Properties predicted by machine learning for possibly hypothetical materials (not simulated directly).

formula	space group	theory	bulk resistivity at room temperature [μΩ cm]
Sr5Bi3Sb9	I-4m2	ML-PBEsol + spin-orbit coupling	71
Zr3Pt	#182	ML-PBEsol + spin-orbit coupling	136
Ti5CN3	R-3m	ML-r2SCAN	38.0
VGa7	#123	ML-r2SCAN	37.6
Y8CN6	#148	ML-r2SCAN	30.8
Zr4P3Se15	Amm2	ML-r2SCAN	127
Th3Ti3Tl3PbAu6	Fm-3m	ML-r2SCAN	103
HfFe2Cu3NiPt	#38	ML-r2SCAN	23.1
CuAuZn2	#119	ML-r2SCAN	5.6
ZnSi2	Pa-3	ML-r2SCAN	25.0
Ca2Ni16Ga	#160	ML-r2SCAN	19.3
Ca4Dy7ZrNi8	#187	ML-r2SCAN	82
Zr2MoZn	#123	ML-r2SCAN	34.8
Zr4Pt3Ga2	#164	ML-r2SCAN	106
GdAl2Si2	#164	ML-r2SCAN	18.0
YGaSn	P63/mmc	ML-r2SCAN	34.0